Estimates, from a fitted model

For each compound: ML-estimated thermal conductivity [W/(cm K)]; ML-estimated Debye temperature [kelvins]
Tb5Gd3O12 | 0.036 384
Sb2S0.04Se2.96 | 0.009 174
sodium strontium silver arsenide (Na0.06Sr0.94AgAs) | 0.015 230
Mg3AlAs2.88Bi0.12 | 0.024 300
Ca2H2MoSe6 | 0.011 185
Br4H4NTl (space group I4_1/a, No. 88) | 0.0048 128
calcium erbium bismuth oxide (Ca4ErBi3O10) | 0.013 312
Mg0.85Ba0.15SiN2 (space group Pna2_1, No. 33) | 0.10 774
niobium sulfide (Nb2S) | 0.074 368
As2GeMg | 0.08 296
AgHoOSe | 0.016 248
As4Sn3 | 0.13 237
Li2ZrTeS6 | 0.015 286
potassium europium zirconium selenide (KEuZrSe4) | 0.010 174
I2O7 | 0.056 275
Sr4InB3O10 | 0.017 406
K3AgS2 (space group P21/c) | 0.014 196
NaOSeY | 0.036 325
Ba2BeSe3 | 0.013 222
cadmium mercury selenide (Cd0.68Hg0.32Se) | 0.014 167
Eu3SbSi | 0.011 203
Ag2GeSe4Zn (space group I222, No. 23) | 0.0052 194
BaCr4O7 | 0.032 514
AlHSe2 | 0.040 227
Hf3Co3Bi4 | 0.031 248
copper cobalt tin sulfide (CuCo0.53Sn1.47S4) | 0.010 286
In3S6Y | 0.013 276
Ni1.81Mg0.19GeO4 | 0.071 575
nickel antimonide (Ni0.9Sb0.1) | 0.37 376
Ca2.9Fe0.1Al2Si3O12H0.28 | 0.058 806
Ag8GeO6 | 0.010 196
intermetallic Nd6NiAl2 | 0.018 197